Surrogate-model predictions

When Be on Zn's site next to Li on Zn's site in InGaZnO4 (space group P2/m) (an ordered alloy) is calculated with ML-HSE, the pairing energy for neutral defects (positive if bound) is 0.27 eV.

When interstitial vanadium diffusion in ZnTe (zinc telluride) (charge state +3) is calculated with estimated r²SCAN, the migration barrier is 1.18 eV.

When Cd on Zr's site next to Re on Zr's site in monoclinic ZrO2 (space group P21/c) is calculated with surrogate HSE (remark: shallow levels aren't counted), the (−1/−2) CTL above the VBM is 4.09 eV.

We ran ML-estimated HSE on the La_{Al}-Sn_{Al} complex in sapphire (Al2O3) and found that its pairing energy for neutral defects (positive if bound) is 0.18 eV.

We ran ML-HSE on the B_{Si}-Sc_{Si} complex in alpha-quartz SiO2 and found that its pairing energy for neutral defects (positive if bound) is 1.49 eV.

We ran surrogate HSE on the Lu_{C}-Ni_{i} complex in C (space group Fd-3m) (remark: shallow levels aren't counted) and found that its (+2/+1) CTL above the VBM is 0.54 eV.

We ran ML-HSE on the Cl_{O}-Re_{Al} complex in rhombohedral perovskite LaAlO3 (remark: shallow levels aren't counted) and found that its (+2/+1) CTL above the VBM is 3.86 eV.

We ran ML-predicted HSE on Mn on Ce's site next to Si on Ce's site in ceria (CeO2) (space group Fm-3m) (remark: shallow levels aren't counted) and found that its (+1/0) CTL above the VBM is 1.22 eV.

We ran ML-estimated HSE on the Zr_{Ge}-Mn_{i} complex in argutite (GeO2) and found that its pairing energy for Zr_{Ge}[0] + Mn_{i}[+4] → (Zr_{Ge}-Mn_{i})[+4] (positive if bound) is 0.18 eV.

We ran ML-estimated HSE on the Ti_{Al}-C_{i} complex in AlN (aluminum nitride) (remark: shallow levels aren't counted) and found that its (0/−1) CTL above the VBM is 3.14 eV.

We ran ML-HSE on the Re_{Hf}-Si_{Hf} complex in monoclinic HfO2 (space group P21/c) and found that its pairing energy for Re_{Hf}[−1] + Si_{Hf}[−2] → (Re_{Hf}-Si_{Hf})[−3] (positive if bound) is -0.13 eV.

When the Cu_{Mg}-Na_{Mg} complex in MgO (magnesium oxide) is calculated with ML-predicted HSE, the pairing energy for Cu_{Mg}[+1] + Na_{Mg}[0] → (Cu_{Mg}-Na_{Mg})[+1] (positive if bound) is 0.43 eV.